Estimates from a network trained on simulations for materials that may not exist (not first-principles results):

[ML-r2SCAN meta-GGA] KEr2Cu3O5 [Cmcm]: phonon contribution to the Helmholtz free energy (T = 200 K) = 31.9 meV/atom
[ML-r²SCAN+rVV10] monoclinic As4Ba2CaGaIn [C2/m, no. 12]: phonon contribution to the Helmholtz free energy (T = 200 K) = -8.4 meV/atom
[ML-r²SCAN+rVV10] monoclinic Al2Rb2S3Te [C2, no. 5]: phonon contribution to the Helmholtz free energy (T = 200 K) = 7.6 meV/atom
[ML-r2SCAN meta-GGA] hexagonal CaCo2P2 [P6_3mc, no. 186]: phonon contribution to the Helmholtz free energy (T = 200 K) = 33.6 meV/atom
[ML-r2SCAN meta-GGA] cubic cesium hexafluorostannate [Fm-3m, no. 225]: phonon contribution to the Helmholtz free energy (T = 200 K) = 11.5 meV/atom
[ML-r2SCAN meta-GGA] triclinic CLa2N2O4Si [P-1, no. 2]: phonon contribution to the Helmholtz free energy (T = 200 K) = 74.7 meV/atom
[ML-r2SCAN meta-GGA] monoclinic F5InMg [C2/c, no. 15]: phonon contribution to the Helmholtz free energy (T = 200 K) = 38.8 meV/atom
[ML-r2SCAN meta-GGA] double perovskite Ba2MgO6Te: phonon contribution to the Helmholtz free energy (T = 200 K) = 48.1 meV/atom
[ML-r2SCAN meta-GGA] MgCo2P2 [I4/mmm]: phonon contribution to the Helmholtz free energy (T = 200 K) = 38.4 meV/atom
[ML-r2SCAN meta-GGA] orthorhombic CdHgRh [Pmmm, no. 47]: phonon contribution to the Helmholtz free energy (T = 200 K) = -17.8 meV/atom
[ML-r2SCAN meta-GGA] CaLi2Te2 [P-3m1]: phonon contribution to the Helmholtz free energy (T = 200 K) = 7.9 meV/atom
[ML-r²SCAN+rVV10] orthorhombic GeNa2S4Sn [Fmm2, no. 42]: phonon contribution to the Helmholtz free energy (T = 200 K) = 8.2 meV/atom
[ML-r2SCAN meta-GGA] monoclinic In3S4 [C2/m, no. 12]: phonon contribution to the Helmholtz free energy (T = 200 K) = 4.9 meV/atom
[ML-r2SCAN meta-GGA] monoclinic Cs3FeS3 [P2_1/c, no. 14]: phonon contribution to the Helmholtz free energy (T = 200 K) = -13.7 meV/atom
[ML-r2SCAN meta-GGA] orthorhombic Bi2InK2Rb [Ibam, no. 72]: phonon contribution to the Helmholtz free energy (T = 200 K) = -34.1 meV/atom
[ML-r2SCAN meta-GGA] monoclinic Ba3Ca4H16Sr [P2_1, no. 4]: phonon contribution to the Helmholtz free energy (T = 200 K) = 99.2 meV/atom
[ML-r2SCAN meta-GGA] monoclinic B8Ba2Mg3O20Se [Pc, no. 7]: phonon contribution to the Helmholtz free energy (T = 200 K) = 98.5 meV/atom
[ML-r2SCAN meta-GGA] orthorhombic AgSe2 [Pnnm, no. 58]: phonon contribution to the Helmholtz free energy (T = 200 K) = -17.5 meV/atom
[ML-r²SCAN+rVV10] tetragonal CdSb2Sn [I-42d, no. 122]: phonon contribution to the Helmholtz free energy (T = 200 K) = -17.8 meV/atom
[ML-r2SCAN meta-GGA] Th2Mn6NbGe4B4 [Pmmn]: phonon contribution to the Helmholtz free energy (T = 200 K) = 32.0 meV/atom
[ML-r2SCAN meta-GGA] orthorhombic Pt3Y [Cmmm, no. 65]: phonon contribution to the Helmholtz free energy (T = 200 K) = -9.6 meV/atom
[ML-r²SCAN+rVV10] Ag2ZnSnTe4 [I-4]: phonon contribution to the Helmholtz free energy (T = 200 K) = -21.5 meV/atom
[ML-r2SCAN meta-GGA] Sr2Ru7S18 [P-1]: phonon contribution to the Helmholtz free energy (T = 200 K) = 33.3 meV/atom
[ML-r2SCAN meta-GGA] Ho4TmGa3 [P4/mmm]: phonon contribution to the Helmholtz free energy (T = 200 K) = -17.9 meV/atom
[ML-r2SCAN meta-GGA] triclinic O12P3TaZr [P1, no. 1]: phonon contribution to the Helmholtz free energy (T = 200 K) = 83.7 meV/atom
[ML-r²SCAN+U] gillespite (BaFeO10Si4): phonon contribution to the Helmholtz free energy (T = 200 K) = 79.0 meV/atom
[ML-r2SCAN meta-GGA] tetragonal MgP2Rh2 [I4/mmm, no. 139]: phonon contribution to the Helmholtz free energy (T = 200 K) = 24.4 meV/atom
[ML-r2SCAN meta-GGA] orthorhombic CuGaLa2Se5 [Pnma, no. 62]: phonon contribution to the Helmholtz free energy (T = 200 K) = -7.6 meV/atom
[ML-r²SCAN+U] monoclinic Fe2O5Zr [C2/c, no. 15]: phonon contribution to the Helmholtz free energy (T = 200 K) = 57.0 meV/atom
[ML-r2SCAN meta-GGA] orthorhombic GaIrSe3 [Pnma, no. 62]: phonon contribution to the Helmholtz free energy (T = 200 K) = 8.4 meV/atom
[ML-r²SCAN+U] tetragonal Ca2MoNi4O12Sc [P4_1, no. 76]: phonon contribution to the Helmholtz free energy (T = 200 K) = 58.4 meV/atom
[ML-r²SCAN+rVV10] KRbPdCl6 [Fm-3m]: phonon contribution to the Helmholtz free energy (T = 200 K) = -0.7 meV/atom